Surrogate-model predictions

hexagonal Zr5Si3(10-10) on a cubic YZn(110) substrate by ML-estimated r2SCAN+rVV10 -> interfacial work of separation 2.8 J/m2
orthorhombic Mo2C(101) on an orthorhombic SrSi6N8(110) substrate by ML-estimated r2SCAN+rVV10 (remark: this method failed a lab check: work of separation) -> interfacial work of separation 3.4 J/m2
tetragonal NbPd3(001) on a cubic Fe(110) substrate by ML-estimated r2SCAN+rVV10 -> interfacial work of separation 5.2 J/m2
cubic LaSn3(100) on an orthorhombic NiSi(001) substrate by ML-estimated r2SCAN+rVV10 -> interfacial work of separation 2.1 J/m2